Estimates from a network trained on simulations for real and hypothetical materials.

formula & space group & case & method & result \\
\hline
Mg4In2Sn3 & P-1 & - & ML-r²SCAN & free-carrier plasma frequency 6.73 eV \\
HfCrSiTe$_7$Ir$_2$ & P2/m & (11$\bar{1}$) face & ML-r²SCAN & work function 4.83 eV \\